Calculated results with some random noise added

Formula, Symmetry, Case, Theory, Remark, Result
HfO2, Pca21, Sc on Hf's site next to Ta on Hf's site, approximate HSE06, some electrons of Sc_Hf–Ta_Hf(-5) may be the host's own; Sc_Hf–Ta_Hf(-5) may not be converged; some electrons of Sc_Hf–Ta_Hf(-6) may be the host's own; Sc_Hf–Ta_Hf(-6) may not be converged, (5-/6-) defect level above the top of the valence band 6.03 eV
alpha-Al2O3, R-3c, C on O's site next to Ti on Al's site, approximate HSE06, C_O–Ti_Al(-3) has rearranged away from the named sites, (2-/3-) defect level above the top of the valence band 7.59 eV
diamond cubic Si, Fd-3m, B on Si's site next to Pt on Si's site, approximate HSE06, -, (0/-) defect level above the top of the valence band 0.79 eV
monoclinic ZrO2, P21/c, C on O's site next to interstitial F, approximate HSE06, C_O–F_i(+3) can rearrange into a lower defect; C_O–F_i(+2) can rearrange into a lower defect; C_O–F_i can rearrange into a lower defect, (3+/2+) defect level above the top of the valence band 2.6 eV
4H-silicon carbide, -, F-Cl pair (Fᵢ–Cl_C), approximate HSE06, at or just beyond a band edge in HSE06, (-/2-) defect level above the top of the valence band 3.08 eV
aluminum nitride, -, S-O pair (S_N–O_N), approximate HSE06, -, (2+/0) defect level above the top of the valence band 4.2 eV
cubic boron nitride, -, C-C pair (C_N–C_N), approximate HSE06, -, (0/-) defect level above the top of the valence band 1.59 eV
β-silicon nitride, No. 176, Ti-Si pair (Ti_Si–Si_N), approximate HSE06, -, (3+/2+) defect level above the top of the valence band 1.75 eV
cadmium telluride, -, vacancy-vacancy pair (V_Cd–V_Cd), approximate HSE06, v_Cd–v_Cd(0) can rearrange into a lower defect; the host may rearrange around v_Cd–v_Cd(0); v_Cd–v_Cd can rearrange into a lower defect, (0/2-) defect level above the top of the valence band 0.26 eV
bixbyite indium oxide, No. 206, C-Al pair (C_O–Al_In), approximate HSE06, -, (4+/2+) defect level above the top of the valence band 2.06 eV
rutile titanium dioxide, No. 136, Nb-Al pair (Nb_Ti–Al_Ti), approximate HSE06, sensitive to the host's soft mode, (+/0) defect level above the top of the valence band 0.34 eV
monoclinic gallium oxide, -, Mg-Al pair (Mg_Ga–Al_Ga), approximate HSE06, -, (+/0) defect level above the top of the valence band 0.68 eV